Neural-network predictions for real and hypothetical materials

With ML-HSE06, we obtain for Ga6F19 (P1) an estimated bandgap energy of 5.75 eV. Calculations on Zr4Co3Ni4Ru3W6 (No. 99) with ML-r²SCAN yield a compression modulus of 226 GPa.